Rough figures, taken from calculations and perturbed at random.

The transition level above valence band (0/-1) that approximate HSE06 assigns to substitutional beryllium on the aluminum site complexed with an arsenic vacancy defect in cubic AlAs is about 1.86 eV.
With approximate HSE06, the transition level above valence band (-1/-2) for substitutional nitrogen on the oxygen site complexed with antisite zinc on the gallium sublattice in InGaZnO4 (P2/m, No. 10, ordered alloy structure) is 2.14 eV.
Within the approximate PBE0 approximation, the transition level above valence band (+1/0) for substitutional carbon on the boron site in hexagonal BN takes the value 4.2 eV.
The approximate HSE06 functional places the transition level above valence band (-3/-4) for substitutional magnesium on the gallium site complexed with a gallium vacancy defect in 3C-GaP (remark: Mg_Ga–v_Ga can rearrange into a lower defect) at about 1.08 eV.
With approximate r2SCAN, the transition level above valence band (+2/0) for arsenic at a substitutional site complexed with phosphorus at a substitutional site in diamond (C) (remark: As_C–P_C(0) has rearranged away from the named sites; the host may rearrange around As_C–P_C(0)) is about 1.7 eV.
For the transition level above valence band (0/-1) for substitutional boron on the gallium site complexed with substitutional beryllium on the gallium site in wurtzite GaN, the approximate r2SCAN value is 0.6 eV.
We report the approximate HSE06 transition level above valence band (+2/+1) for Li on Ga's site next to Sn on Ga's site in beta-Ga2O3 (C2/m) as about 0.60 eV.
In approximate r2SCAN, the transition level above valence band (+1/-2) associated with substitutional silicon on the indium site complexed with an indium vacancy defect in bixbyite In2O3 (Ia-3, No. 206) (remark: the host may rearrange around Si_In–v_In(+1)) is 1.14 eV.
If you need the transition level above valence band (+2/+1) for arsenic at a substitutional site complexed with carbon at an interstitial site in diamond cubic Si (Fd-3m, No. 227) (remark: at or just beyond a band edge in HSE06), approximate r2SCAN gives about -1.2 eV.
